Estimates for ideal, clean interfaces

estimated r2SCAN+rVV10 run on hexagonal Ta₃AlC₂ (0001) deposited on trigonal ZrS₂ (0001) (remark: this method failed a lab check: work of separation) finished: ideal work of separation = 2.1 J/m^2
estimated r2SCAN+rVV10 run on C40 TaGe₂ (0001) deposited on cubic AuZn (100) finished: ideal work of separation = 2.5 J/m^2
estimated r2SCAN+rVV10 run on P63/mmc WSe2(0001) on I41/a SrAu2O4(112) finished: ideal work of separation = 0.4 J/m^2
estimated r2SCAN+rVV10 run on hexagonal ZrB₂ (101̄1) deposited on tetragonal WSi₂ (110) finished: ideal work of separation = 3.8 J/m^2
estimated r2SCAN+rVV10 run on orthorhombic PtO₂ (110) deposited on tetragonal PbTiO₃ (100) finished: ideal work of separation = 1.8 J/m^2
estimated r2SCAN+rVV10 run on Pm-3m MgAg(110) on P63/mmc Cr2AlC(0001) finished: ideal work of separation = 3 J/m^2
estimated r2SCAN+rVV10 run on orthorhombic CaCl₂ (110) deposited on monoclinic VS₄ (111̄) finished: ideal work of separation = 0.3 J/m^2
estimated r2SCAN+rVV10 run on cubic NaBr (100) deposited on rock-salt LiF (100) finished: ideal work of separation = 0.2 J/m^2
estimated r2SCAN+rVV10 run on tetragonal Ni₃P (100) deposited on hexagonal HfB₂ (101̄1) finished: ideal work of separation = 4.1 J/m^2
estimated r2SCAN+rVV10 run on Pm-3m MgAu(110) on Fm-3m Ca(100) finished: ideal work of separation = 1.6 J/m^2
estimated r2SCAN+rVV10 run on L12 NbIr₃ (100) deposited on antiperovskite Ti₃InN (110) finished: ideal work of separation = 5.8 J/m^2
estimated r2SCAN+rVV10 run on α2-Ti₃Al (0001) deposited on tetragonal TiAl (001) finished: ideal work of separation = 4.4 J/m^2
estimated r2SCAN+rVV10 run on cubic VN (100) deposited on orthorhombic Ir₃Si₄ (100) finished: ideal work of separation = 1.8 J/m^2
estimated r2SCAN+rVV10 run on cubic GaSb (100) deposited on chalcopyrite MgGeAs₂ (001) finished: ideal work of separation = 2.5 J/m^2
estimated r2SCAN+rVV10 run on bcc Cs (110) deposited on hexagonal NaO (101̄0) (remark: this method failed a lab check: work of separation) finished: ideal work of separation = 0.6 J/m^2
estimated r2SCAN+rVV10 run on B2 VTc (100) deposited on monoclinic Ga₄GeO₈ (201̄) (remark: this method failed a lab check: work of separation) finished: ideal work of separation = 1.5 J/m^2
estimated r2SCAN+rVV10 run on tetragonal Zr₃GeO₈ (001) deposited on monoclinic ScNbO₄ (110) finished: ideal work of separation = 1.4 J/m^2
estimated r2SCAN+rVV10 run on Fm-3m VN(100) on P4/nmm BiOBr(001) (remark: this method failed a lab check: work of separation) finished: ideal work of separation = 0.5 J/m^2
estimated r2SCAN+rVV10 run on Ir (001) bonded to CrB-structured VB (101) (remark: this method has passed no lab check, and failed one on pairs that react) finished: ideal work of separation = 5.4 J/m^2
estimated r2SCAN+rVV10 run on monoclinic Pt₅Se₄ (001) deposited on orthorhombic Ti₉Se₂ (010) finished: ideal work of separation = 2.1 J/m^2
estimated r2SCAN+rVV10 run on tetragonal InBi (001) deposited on hexagonal Co (101̄1) finished: ideal work of separation = 1.7 J/m^2
estimated r2SCAN+rVV10 run on cubic NaCl (100) deposited on perovskite CaSnO₃ (001) finished: ideal work of separation = 0.5 J/m^2
estimated r2SCAN+rVV10 run on cubic LaMg (100) deposited on fcc Pt (100) finished: ideal work of separation = 4.8 J/m^2
estimated r2SCAN+rVV10 run on tetragonal InGaSb₂ (100) [zincblende (110)] deposited on antiperovskite Na₃OCl (100) finished: ideal work of separation = 0.9 J/m^2